Estimates, from a fitted model

ML-estimated thermal conductivity k [W/(m K)]:
Ga2Ag2As3 | 2.2
K2SnI6 | 0.48
Y₂Zr₂W₂O₁₃ | 3.2
CaSe₀.₄S₀.₆O₄ | 2.8
Sr₁.₀₀₄Mg₀.₉₈₂Fe₀.₀₁₁Ag₀.₀₀₀₃Cu₀.₀₀₂₇C₂O₆ | 3.7
CuBiSe₀.₂S₀.₈O | 0.78
Rb₂IrS₂ | 1.6
CsNa₅Te₃ | 1.2
LaGaSeO | 2.6
ZrCu₃Ag₂Se₄O₁₅ | 1.3
SnSb₂O₆F₂ (space group P3̄m1, No. 164) | 5.0
Mg₂TeSe | 5.2
NaYCd₁₅Se₁₂S₅ | 1.8
Cs4PbBr0.2Cl5.8 | 0.31
YSiSb | 16
Rb₃VSe₄ | 0.73
Mg₂Ge₀.₅₈Si₀.₄₂ | 4.0
CsAlMgTe₃ | 0.77
Cu₀.₉₃Ag₀.₀₇InTe₂ | 3.1
Sb₄S₅Br₂ | 1.0
CuBiOCl₂ | 0.79
Sr6Ni25S27 | 2.8
CsYF₄ | 1.9
GaGeTe3 | 1.0